Estimates for ideal, clean interfaces

ML-r²SCAN+rVV10 run on NiSi(001)/Al(110) finished: ideal work of separation (W_sep) = 2.53 J/m^2
ML-r²SCAN+rVV10 run on TiTc(110)/TiO2(100) (P4_2/mnm) (remark: this method failed a lab check: work of separation) finished: ideal work of separation (W_sep) = 2.13 J/m^2
ML-r²SCAN+rVV10 run on Ru2Si(010)/Ti9Se2(010) finished: ideal work of separation (W_sep) = 3.3 J/m^2
ML-r²SCAN+rVV10 run on Sr2PdO3(001)/TlBiTe2(10-14) finished: ideal work of separation (W_sep) = 0.51 J/m^2
ML-r²SCAN+rVV10 run on ZrW2(110)/BeTe(110) (remark: this method failed a lab check: work of separation) finished: ideal work of separation (W_sep) = 2.58 J/m^2
ML-r²SCAN+rVV10 run on Al(111)/HoS(100) finished: ideal work of separation (W_sep) = 1.23 J/m^2
ML-r²SCAN+rVV10 run on SrRuO3(010)/WSi2(110) finished: ideal work of separation (W_sep) = 2.71 J/m^2
ML-r²SCAN+rVV10 run on Mg(0001) on a BaO-terminated BaSnO3(001) substrate (remark: this method failed a lab check: a work of adhesion's change between two substrates) finished: separation work = 0.69 J/m^2
ML-r²SCAN+rVV10 run on Pm-3m SrTl(111) on Cmcm Zr3AlN(001) finished: ideal work of separation (W_sep) = 1.82 J/m^2
ML-r²SCAN+rVV10 run on NbC(100)/Ac(110) finished: ideal work of separation (W_sep) = 1.66 J/m^2
ML-r²SCAN+rVV10 run on NiTe2(0001)/Ag2O(110) (remark: this method failed a lab check: work of separation) finished: ideal work of separation (W_sep) = 0.96 J/m^2
ML-r²SCAN+rVV10 run on Hf3AlN(010)/TaAs(001) finished: ideal work of separation (W_sep) = 4.72 J/m^2
ML-r²SCAN+rVV10 run on Pm-3n V3Sb(110) on R-3m RbHoO2(10-14) (remark: this method failed a lab check: work of separation) finished: ideal work of separation (W_sep) = 1.95 J/m^2
ML-r²SCAN+rVV10 run on Zn(0001) on a ReO3(110) substrate (remark: this method has passed no lab check, and failed one on pairs that react) finished: separation work = 0.59 J/m^2
ML-r²SCAN+rVV10 run on Pmmn Cu3Al(021) on I41md NbAs(101) finished: ideal work of separation (W_sep) = 2.37 J/m^2
ML-r²SCAN+rVV10 run on TbAs(100)/RbI(110) (remark: this method failed a lab check: work of separation) finished: ideal work of separation (W_sep) = 0.33 J/m^2
ML-r²SCAN+rVV10 run on Ag(100)/La2BiO2(101) finished: ideal work of separation (W_sep) = 1.24 J/m^2
ML-r²SCAN+rVV10 run on TaO2(110)/NbC(100) finished: ideal work of separation (W_sep) = 1.11 J/m^2
ML-r²SCAN+rVV10 run on WTe2(001)/SrZn2P2(0001) (remark: this method failed a lab check: work of separation) finished: ideal work of separation (W_sep) = 0.39 J/m^2
ML-r²SCAN+rVV10 run on Fm-3m PbF2(110) on P63/mmc MoSe2(0001) finished: ideal work of separation (W_sep) = 0.28 J/m^2
ML-r²SCAN+rVV10 run on PrOI(001)/SrO(100) finished: ideal work of separation (W_sep) = 0.2 J/m^2
ML-r²SCAN+rVV10 run on R-3c LaAlO3(01-12) on P-421m BaSe3(001) finished: ideal work of separation (W_sep) = 0.9 J/m^2
ML-r²SCAN+rVV10 run on Cmcm TaB(010) on Fm-3m ThSe(100) finished: ideal work of separation (W_sep) = 2.56 J/m^2
ML-r²SCAN+rVV10 run on Au(111)/SrP(10-10) (remark: this method failed a lab check: work of separation) finished: ideal work of separation (W_sep) = 1.75 J/m^2
ML-r²SCAN+rVV10 run on Im-3m Li(110) on P6/mmm YGa2(10-11) finished: ideal work of separation (W_sep) = 1.67 J/m^2
ML-r²SCAN+rVV10 run on P6/mmm YSi2(10-10) on I-4 Ni3P(110) finished: ideal work of separation (W_sep) = 2.64 J/m^2
ML-r²SCAN+rVV10 run on Cmmm Ta5B6(010) on P42/mnm NiF2(110) (remark: this method failed a lab check: work of separation) finished: ideal work of separation (W_sep) = 1.42 J/m^2
ML-r²SCAN+rVV10 run on Nb3Pt(110)/NbSe3(001) finished: ideal work of separation (W_sep) = 3.29 J/m^2
ML-r²SCAN+rVV10 run on ScVO4(110)/AlF3(10-11) finished: ideal work of separation (W_sep) = 1.07 J/m^2
ML-r²SCAN+rVV10 run on Hf(0001) on a LiGaO2(100) substrate (remark: this method failed a lab check: a work of adhesion's change between two substrates) finished: separation work = 2.71 J/m^2
ML-r²SCAN+rVV10 run on ZrB2(10-11)/ScBO3(10-14) (remark: this method failed a lab check: work of separation) finished: ideal work of separation (W_sep) = 1.21 J/m^2
ML-r²SCAN+rVV10 run on Co(0001) on TiSi(001) (FeB structure) (remark: this method has passed no lab check, and failed one on pairs that react) finished: separation work = 3.5 J/m^2